crystal  symmetry  system  theory  remark  transition level above valence band (+1/0) [eV]
Ag₂CdS₄Si  Pmn2₁, no. 31  Sr_{Ag}  ML-HSE06  further charges may be stable  2.20
Ca3Mg3Te2Se12  Ia-3d  Te on Mg's site  ML-r²SCAN with HSE06 band edges  further charges may be stable  0.88
CsNaS  P4/nmm, no. 129  V_{S}  ML-r²SCAN+rVV10 with HSE06 band edges  further charges may be stable  2.60
Ca₃Cd₂O₁₃TiZn₆  P1, no. 1  In_{Cd}  ML-HSE06  further charges may be stable  3.20